Estimates, from a fitted model

Table. ML-estimated refraction index.
Al2Sb3Co3O12, 2.0
NiFe1.9Al0.1O4, 2.4
Cu2O4Si, 2.0
Ca3Mg0.85Zn0.15Ge2O8, 1.7
HfPtO4, 2.4
cubic Br6H8N2Sn (Fm-3m, no. 225), 1.8
As4MnO16Sr4, 1.7
Rb3.75K0.25SnPb3Cl12, 1.9
Ti0.9Sn0.1N1.11O0.1, 2.8
Cl4La2S, 2.0
Ga3NdNiO8Sr, 1.9
Br2CdF6N2, 1.6
AlH2PbCl3O2, 1.8
Cs2Ge2O12S3, 1.6
H4K2O6W, 1.6
Cl9IrPdRb3, 1.9